an ML model of the study of adsorption in HSE06 (starting from r²SCAN's structures) gives a (001)-oriented surface of Cr6MnN5Tc (I4/m) an E_ads(C) from HSE06 of 2.31 eV. ML-r²SCAN predicts that H4MgRb2 (Pnma) has an elastic shear modulus of 8.9 GPa. ML-r²SCAN+rVV10 gives K2MgSe2 (Ibam) a direction-averaged phonon thermal conductivity of the isotopically pure crystal at 300 K from the Boltzmann transport equation with r2SCAN of 1.35 W/m-K. ML-r²SCAN+rVV10 predicts that bilayer VS (remark: this method failed a lab check) has a work of adhesion (W_ad) of 0.403 J m-2. ML-r²SCAN predicts that a (110)-oriented surface of Ag2Ba8PdPt (P2/m) has a work function of 2.34 eV. ML-r²SCAN predicts that a (11-20)-oriented surface of N2OTi12 (P312) has a work function of 3.47 eV. ML-r²SCAN+rVV10 predicts that a-Sn18.5Al9.8In8O63.7 (remark: a learned potential made the glass) has a Young's modulus of elasticity of 133 GPa. ML-r²SCAN gives Zn and Mn on each other's sites in Hf2Mn3Zn (R-3m) (charge: 0) an energy required to interchange two atoms on nearby lattice sites of 0.18 eV. ML-r²SCAN predicts that a (11-1)-oriented surface of zinc diphosphide (C2/c) (from the bulk band edges) has a VBM depth below vacuum of 4.90 eV. ML-r²SCAN+rVV10 gives a-Te23Al12.4O64.6 (remark: a learned potential made the glass) a dens. of 4.83 g/cm³. ML-HSE06 predicts that the (10-11) surface of Na3NbO4 (P3) (from the bulk band edges) has a VBM depth below vacuum of 5.99 eV. ML-r²SCAN predicts that crystalline Ir3CuN4 on amorphous HfO2 with 2 O/nm² between them (remark: a learned potential made the glass; this method failed a lab check) has an effective work function (EWF) of 4.92 eV. ML-r²SCAN predicts that LiAlC (Fddd) has a hole effective mass m_p* of 0.86 m0. ML-r²SCAN predicts that a (101)-oriented surface of O4Ra2Zr (I4/mmm) (from the bulk band edges) has a VBM depth below vacuum of 4.05 eV. ML-r²SCAN and r²SCAN+rVV10 gives Sr3Ca5Ag2Br10F10 (Pbcm) a static relative permittivity of 10.4. ML-r²SCAN+rVV10 gives AlGe8Sb (Imm2) a conduction-band effective mass of 0.147 m0.